Surrogate-model predictions

| Compound | Functional | Work of interfacial separation [J/m2] |
|---|---|---|
| P4/nmm CuMnAs(001)/Pnma Ni2Si(001) interface | estimated r²SCAN+rVV10 | 3.6 |